Rough figures, taken from calculations and perturbed at random.

We consider Hf on Y's site next to a vacancy of Y in cubic Y2O3 (Ia-3), for which the approximate HSE06 binding energy for neutral defects (energy released on pairing) is about 3.05 eV.
With the approximate r2SCAN functional, the barrier to long-range migration in three dimensions for migration of the ruthenium interstitial in SiC (F-43m, 3C, q=+2) works out to about 3.52 eV.
The value we adopt for the approximate r²SCAN+rVV10 with HSE06 band edges valence band discontinuity ΔEv (positive if higher in the film) of cubic CeO2(111) deposited on trigonal Ge2Sb2Te5(0001) is about -2.72 eV.
Method: approximate HSE06; property: (1−/2−) level's depth below the conduction band minimum; structure: a gallium–nitrogen divacancy (VGa–VN) in wurtzite GaN; value: 1.7 eV.
The approximate HSE06 prediction for the binding energy for p-type limit, EF = Ev (energy released on pairing) of a defect pair of a fluorine substitutional on oxygen and a zinc substitutional on tin (FO–ZnSn) in rutile SnO2 (P42/mnm) (remark: the host may rearrange around Zn_Sn(+2)) is about 0.21 eV.
For interstitial F at the Si/Si0.75Ge0.25(001) interface (0.83×10¹⁴ per cm²) (remark: the alloy is an ordered stand-in), the impurity segregation energy (interface minus bulk Si0.75Ge0.25) expected from approximate r2SCAN is -0.1 eV.
The approximate r2SCAN value of the solute–vacancy pair binding energy (negative = repulsive) for Pd migration by the vacancy mechanism in Ta (Im-3m, bcc, on Ta's site, paired with a vacancy of Ta) is about 0.3 eV.
Property: segregation energy ΔE_seg vs. bulk; system: Sb_Si at the a-Ti0.50(Si,Ge)0.50/Si0.5Ge0.5 contact (sample 7, plane 4, site 1, neighbours: 3 Ge, 1 Si); approximate HSE06 + spin-orbit coupling value: about -0.3 eV.
For reference, the approximate HSE06 binding energy for EF = Ev + Eg/2 (energy released on pairing) for a defect pair of a nitrogen substitutional on tellurium and a tellurium vacancy defect (NTe–VTe) in zinc-blende ZnTe (remark: N_Te–v_Te can rearrange into a lower defect; v_Te can rearrange into a lower defect) is about 1.3 eV.
The table lists the approximate r²SCAN+rVV10 work of separation per unit area for I-42d CdGeAs2(100) on P-42m AgIn5Se8(001) as about 0.02 J/m^2.
Note on a defect pair of a copper substitutional on zinc and a lithium interstitial (Cu_Zn–Li_i) in wurtzite ZnO: binding energy for neutral defects (energy released on pairing) with approximate HSE06 is 1.07 eV.
Note on a defect pair of a fluorine substitutional on oxygen and a germanium vacancy defect (FO–VGe) in hexagonal GeO2 (remark: F_O–v_Ge can rearrange into a lower defect; v_Ge can rearrange into a lower defect): binding energy for neutral defects (energy released on pairing) with approximate HSE06 is about 4.16 eV.
Approximate HSE06 + spin-orbit coupling puts the conduction band discontinuity ΔEc (positive if higher in the second layer) for the interface of GaAsSb (Sb fraction 0.8125) with GaAsSb (Sb fraction 0.5) (substrate: InP(001)) at about -0.26 eV.
The table lists the approximate r²SCAN+rVV10 with HSE06 band edges conduction band discontinuity ΔEc (positive if higher in the film) for orthorhombic YF3(010) deposited on B3 AlSb(110) as 2.02 eV.
